Machine-learning estimates for possibly hypothetical materials (not calculations)

Calculations on Sc$_{3}$Ru$_{3}$Ge$_{2}$Si (space group Pm-3m) with ML-r2SCAN yield a reflectance (633 nm) of 49 %.